At the ML-r2SCAN with HSE06's shift level, a-(WO$_{3}$)$_{0.51}$(SnO$_{2}$)$_{0.33}$(GeO$_{2}$)$_{0.16}$ (remark: a learned potential made the glass; this method failed a lab check) shows a n(633 nm) of 1.885. According to ML-r2SCAN meta-GGA, NaGaPH (C222$_{1}$) has a r2SCAN-calculated gap in the absence of spin-orbit effects of 2.43 eV. According to ML-r2SCAN meta-GGA, KCrP$_{2}$S$_{7}$ (C2) has a κ$_{L}$,min of 0.560 W/(m K). At the ML-r2SCAN meta-GGA level, NaAu(IO3)4 (C2) (at 300 K) shows a phonon thermal diffusivity D$_{ph}$ of 0.55 mm²/s. At the ML-r2SCAN + SOC level, SrCu$_{4}$O$_{3}$ (C2/m) shows a linear spin-splitting coefficient of the conduction band of 0.0000 eV Å. According to ML-r2SCAN+rVV10, CsK2PbCl5 (Pmc21) has an energy separation between the two highest valence bands of 0.172 eV. At the ML-HSE06 hybrid DFT level, Rb2PbCl6 (P21/c) shows a below-gap reflectance of 0.072. According to ML-r2SCAN+rVV10 with HSE06 band edges, a film of NiAl (110) on CuBSe$_{2}$ (101) (remark: this method failed a lab check) has a p-type Schottky barrier height of 0.74 eV. At the ML-r2SCAN meta-GGA level, TiTe (Pnma) shows an interband contribution to ε$_{2}$ at 0.75 eV of 30.0. According to ML-r2SCAN meta-GGA, Ca$_{12}$LaPd$_{6}$Rh$_{3}$O$_{27}$ (C2/c) has a mean energy of the longitudinal polar phonons of 48.8 meV. At the ML-r2SCAN + SOC level, C$_{14}$H$_{8}$O$_{3}$ (P2$_{1}$2$_{1}$2) shows a VB spin-splitting coefficient α of 0.0153 eV Å. At the ML-HSE06 hybrid DFT level, a Sb$_{\mathrm{Sn}}$ center in strontium tin oxide (I4/mcm) (remark: further charges may be stable) shows a trap depth E$_{c}$ − E$_{t}$ (−/0) of 0.01 eV. At the ML-r2SCAN meta-GGA level, Mg2Ir3Co2 (R-3m) shows a g(E$_{F}$) of 0.675 per eV per atom. According to ML-r2SCAN meta-GGA, Zr$_{5}$TiN$_{2}$ (P-6c2) has an energy of the lowest plasmon mode of 15.7 eV. According to ML-r2SCAN shifted to the HSE06 gap, Ca$_{2}$H$_{3}$Cl (P-3m1) has a photon energy at which the direct absorption coefficient reaches 1 μm⁻¹ of 2.98 eV. According to ML-r2SCAN meta-GGA, ScZrMnCo$_{3}$ (R3m) has a volume-specific absorption cross-section σ$_{abs}$/V of a small sphere in H₂O (400–700 nm) of 12.3 μm²/μm³. At the ML-r2SCAN meta-GGA level, La$_{2}$Ba$_{6}$Zn$_{3}$ (P-62m) shows a minimum plasma frequency of 1.19 eV. At the ML-r2SCAN meta-GGA level, Gd$_{2}$InSn (Amm2) shows an atomic volume of 28.5 A^3/atom. According to ML-r2SCAN shifted to the HSE06 gap, Li$_{4}$CaBr$_{6}$ (Cmcm) has a long-wavelength Δn of 0.0134. According to ML-r2SCAN meta-GGA, Ba$_{2}$Eu(AsO$_{4}$)$_{2}$ (P4/mmm) has a spin polarization at the Fermi level of 84 %. According to ML-r2SCAN meta-GGA, LaCu$_{2}$ (I4$_{1}$/amd) has a maximum atomic magnetic moment μ$_{max}$ of 0.082 Bohr magnetons. At the ML-r2SCAN meta-GGA level, ScZn$_{2}$ (P-62m) shows an interband contribution to ε$_{2}$ at 0.5 eV of 43.7. At the ML-r2SCAN meta-GGA level, La$_{6}$V$_{2}$Ga (P-1) shows a bulk modulus of elasticity of 33 GPa. According to ML-r2SCAN+rVV10, NaAcSrTe$_{3}$ (P2$_{1}$/m) has a crystallographic density D$_{x}$ of 5.39 g/cm3.